cubic YOs4P12 (yttrium osmium phosphide) (Im-3, #204)
functional: ML-r2SCAN meta-GGA
modulus of rigidity (G): 115 GPa

MgTi3Be2B6O18 (P-1)
functional: ML-r2SCAN+U
electron effective mass: 12.1 m0

tetragonal BeTaBO5 (P4/nmm, #129)
functional: ML-r2SCAN meta-GGA
compression modulus: 232 GPa

amorphous Al0.48Mg0.42Si0.1O1.34
functional: ML-r2SCAN+rVV10
remark: a learned potential made the glass
ΔE_f: -3.10 eV per atom

Sr2YHfO6 (P21/c), (111) surface
functional: ML-r2SCAN meta-GGA
work function φ: 5.85 eV

TaCr2 on Si(001)
functional: ML-r2SCAN with HSE06 band edges
remark: this method failed a lab check
E_c − E_F at the interface: 0.48 eV

tetragonal intermetallic TmNb7Ru7Au2 (P-42m, #111)
functional: ML-r2SCAN meta-GGA
modulus of rigidity (G): 68 GPa

monoclinic Ba2ThZrO6 (barium thorium zirconium oxide) (P21/c, #14), (001) surface
functional: ML-r2SCAN meta-GGA
γ_surf: 0.94 J/m^2

Pt3Sn(111) on rock salt-structured LiCl(001)
functional: ML-r2SCAN+rVV10 with HSE06 band edges
E_c − E_F at the interface: 4.60 eV

tetragonal Mn3P2W3O16 (P41212, #92)
functional: ML-HSE06 hybrid DFT
high-frequency dielectric constant: 4.06

interface between MoAl5 and SiGe(110)
functional: ML-r2SCAN meta-GGA
interface energy: 1.15 J/m^2

AlN–In0.1875Al0.6875Ga0.125N heterointerface grown on InN(0001)
functional: ML-HSE06+SOC
remark: this method failed a lab check
E_c(In0.1875Al0.6875Ga0.125N) - E_c(AlN): -0.82 eV